What's the ML-estimated energy gap of Eu$_{2}$Cd$_{0.1}$Mg$_{0.9}$Ge$_{2}$S$_{6}$O? It's 2.31 eV.
For the model, SrCuSMo gets an ML-estimated band gap of 0.79 electron volts.
For the model, SnPb$_{3}$O$_{5}$ gets an ML-estimated band gap of 2.52 electron volts.
Figure 3. Structure of CsZnCl3, whose ML-estimated band gap is 6.51 electron-volts.
The ML-estimated band gap of Na3As0.8O0.2S3 is 2.71 eV.
Answer: the room-temperature ML-estimated band gap energy of Mg3ZnAs6N12O is 3.79 eV.
In CsEr$_{2}$CuSe$_{4}$, ML-estimated band gap energy is 1.74 electron volts.
As for Zn$_{0.08}$Cd$_{0.92}$Se, its ML-estimated forbidden gap is 1.8 electron-volts.